Learned estimates of DFT results for possibly hypothetical materials

[ML-r²SCAN+rVV10] silicon boron oxynitride glass (Si0.74B0.26O0.575N0.863) (remark: a learned potential made the glass): Young's modulus = 159 GPa
[ML-DFT (r2SCAN)] amorphous SiO2/HfO2 with a mixed-oxide dipole layer (50% Al, 50% Tm) (remark: a learned potential made the glass; this method failed a lab check; the HfO2 is largely crystalline): change in threshold voltage = -0.090 V
[ML-hybrid DFT (HSE06)] Cd2SeTe2Zn in No. 36, substitutional phosphorus impurity at the tellurium site (remark: further charges may be stable): trap level E_t − E_v (0/-) = 0.16 eV
[ML-DFT (r2SCAN)] ErHgPd(21-30) surface in No. 189: workfunction = 3.72 eV
[ML-r²SCAN+rVV10] amorphous Fe84Mg16 oxide (remark: a learned potential made the glass): Young's modulus = 106 GPa
[ML-r²SCAN with HSE06's shift] boron titanium silicon oxynitride glass (B0.46Ti0.36Si0.18O1.18N0.393) (remark: a learned potential made the glass; this method failed a lab check): predicted Tauc optical gap = 3.65 eV
[ML-r²SCAN+U, with HSE06's ε∞] Ag2CuTiO4 in P321: low-frequency dielectric constant = 21.5
[ML-r²SCAN+U] Cr2O5 in No. 19: shear modulus μ = 36.5 GPa
[ML-DFT (r2SCAN)] O11Os2Ra2Ru2 in No. 1: electron-phonon resistivity at 300 K = 106 uOhm cm
[ML-hybrid DFT (HSE06)] O6Th2Zr in No. 164: predicted electronic band gap = 5.36 eV
[ML-DFT (r2SCAN)] β-W, isolated Co solute atom: solution enthalpy referenced to the pure solute element = 0.76 eV
[ML-DFT (r2SCAN)] crystalline TiTc on top of HfO2, with 2 interfacial O atoms per nm² (remark: a learned potential made the glass; this method failed a lab check): metal gate effective work function = 3.96 eV
[ML-r²SCAN+rVV10] Bi2MnS6Sn in No. 31: shear modulus μ = 20.4 GPa
[ML-r²SCAN+rVV10] Ba3Cl3Sb2Tl in No. 2: m_h* = 0.78 mₑ
[ML-r²SCAN with HSE06 band edges] HfNaO5P in No. 15, substitutional fluorine impurity at the sodium site, growth conditions most conducive to defect formation (remark: further charges may be stable): ΔH_f (E_F = E_VBM + E_g/2) = 0.39 eV
[ML-r²SCAN and r²SCAN+rVV10] Sc2Se3TeZn in No. 1: high-frequency dielectric constant = 8.5
[ML-r²SCAN+U] PdTaBO6 in P2/c, Pd and Ta on each other's sites, charge: 0: site-exchange energy for two neighboring atoms = 0.84 eV
[ML-DFT (r2SCAN)] YCoGe4 in I4/m: plasma frequency ω_p = 2.99 eV
[ML-hybrid DFT (HSE06)] MoO12Sc6 in No. 148, oxygen self-interstitial (remark: further charges may be stable): trap level E_t − E_v (+/0) = 1.15 eV
[ML-DFT (r2SCAN)] Ag3As7S12 in No. 12: ε_∞ (r2SCAN) = 12.0
[ML-r²SCAN+U+rVV10] Mn(S4O4)F·2H2O in P21/c: conduction-band effective mass = 10.5 mₑ
[ML-r²SCAN with HSE06 band edges] Ag3PSe4 in No. 31, hydrogen interstitial, growth conditions most conducive to defect formation (remark: further charges may be stable): ΔH_f (E_F = E_VBM + E_g/2) = 1.47 eV
[ML-r²SCAN+rVV10] TiH2(112) (I4/mmm) deposited on Mg(0001) (P6_3/mmc) (remark: this method failed a lab check): interfacial work of separation = 1.44 J/m^2
[ML-DFT (r2SCAN)] Ce2N4Np in No. 55: bulk modulus B = 155 GPa